Neural-network predictions for possibly hypothetical materials:

two-layer BaSnF4 / ML-r2SCAN+rVV10 (remark: this method failed a lab check) / work of separation 0.322 J/m²
two-layer MnTe / ML-r2SCAN+rVV10 (remark: this method failed a lab check) / work of separation 0.318 J/m²
two-layer TaS2Bi2 / ML-r2SCAN+rVV10 (remark: this method failed a lab check) / work of separation 0.373 J/m²
two-layer ZrSeS / ML-r2SCAN+rVV10 (remark: this method failed a lab check) / work of separation 0.278 J/m²
bilayer ScAgV2Se6 / ML-r2SCAN+rVV10 (remark: this method failed a lab check) / work of separation 0.367 J/m²
two-layer ZrTeS / ML-r2SCAN+rVV10 (remark: this method failed a lab check) / work of separation 0.283 J/m²
two-layer TaLiP2Se6 / ML-r2SCAN+rVV10 (remark: this method failed a lab check) / work of separation 0.259 J/m²
bilayer SrAsSe3 / ML-r2SCAN+rVV10 (remark: this method failed a lab check) / work of separation 0.272 J/m²
two-layer Ti2PI2 / ML-r2SCAN+rVV10 (remark: this method failed a lab check) / work of separation 0.286 J/m²
two-layer Mn2Te2O7F2 / ML-r2SCAN+rVV10 (remark: this method failed a lab check) / work of separation 0.635 J/m²
two-layer CaTe3 / ML-r2SCAN+rVV10 (remark: this method failed a lab check) / work of separation 0.355 J/m²
two-layer Ta2CrS6 / ML-r2SCAN+rVV10 (remark: this method failed a lab check) / work of separation 0.335 J/m²
bilayer 1T′-CdP2 / ML-r2SCAN+rVV10 (remark: this method failed a lab check) / work of separation 0.354 J/m²
two-layer Lu2CI2 / ML-r2SCAN+rVV10 (remark: this method failed a lab check) / work of separation 0.252 J/m²
two-layer Na2Sn(OH)6 / ML-r2SCAN+rVV10 (remark: this method failed a lab check) / work of separation 0.434 J/m²
two-layer VBr2 / ML-r2SCAN+rVV10 (remark: this method failed a lab check) / work of separation 0.205 J/m²
two-layer VCrTe4 / ML-r2SCAN+rVV10 (remark: this method failed a lab check) / work of separation 0.387 J/m²
bilayer TaNiI / ML-r2SCAN+rVV10 (remark: this method failed a lab check) / work of separation 0.321 J/m²
bilayer Li2Pt(SH)6 / ML-r2SCAN+rVV10 (remark: this method failed a lab check) / work of separation 0.328 J/m²
bilayer ThTiTe4 / ML-r2SCAN+rVV10 (remark: this method failed a lab check) / work of separation 0.304 J/m²
bilayer Zr2PTe2 / ML-r2SCAN+rVV10 (remark: this method failed a lab check) / work of separation 0.361 J/m²
bilayer CuCrP2Se6 / ML-r2SCAN+rVV10 (remark: this method failed a lab check) / work of separation 0.275 J/m²
two-layer ZrTeSe4 / ML-r2SCAN+rVV10 (remark: this method failed a lab check) / work of separation 0.274 J/m²
two-layer ZrSeCl / ML-r2SCAN+rVV10 (remark: this method failed a lab check) / work of separation 0.259 J/m²
two-layer Mg3Sn4O10(OH)2 / ML-r2SCAN+rVV10 (remark: this method failed a lab check) / work of separation 0.404 J/m²
two-layer NbCoTe4 / ML-r2SCAN+rVV10 (remark: this method failed a lab check) / work of separation 0.365 J/m²
bilayer NiIS / ML-r2SCAN+rVV10 (remark: this method failed a lab check) / work of separation 0.324 J/m²
two-layer LuS2 / ML-r2SCAN+rVV10 (remark: this method failed a lab check) / work of separation 0.357 J/m²
two-layer ThSe2 / ML-r2SCAN+rVV10 (remark: this method failed a lab check) / work of separation 0.309 J/m²
two-layer CaCl2 / ML-r2SCAN+rVV10 (remark: this method failed a lab check) / work of separation 0.194 J/m²
bilayer Nb2PdTe6 / ML-r2SCAN+rVV10 (remark: this method failed a lab check) / work of separation 0.360 J/m²